Rough figures, taken from calculations and perturbed at random

formula & space group & system & method & remark & result \\
\hline
diamond & - & C at an interstitial site as a nearest neighbour of one H atom in an interstitial position & approximate HSE06 & - & thermodynamic charge transition level (0/-1) from the valence band 4.33 eV \\
β-Ga2O3 & - & Sn_Ga-O_i pair & approximate HSE06 & - & binding energy with pair and constituents neutral 0.86 eV \\
β-Si3N4 & P63/m & Ge_Si substitutional defect with B at a site normally held by Si as its nearest neighbour & approximate HSE06 & some electrons of B_Si–Ge_Si(-3) may be the host's own & binding energy (positive if they attract) (Fermi level at the conduction band's bottom) -0.39 eV \\
α-Al2O3 & - & first-neighbour pair formed by one Hf atom in place of a host Al atom and La occupying one Al site & approximate HSE06 & - & ε(+1/0) referenced to the valence band edge 6.74 eV \\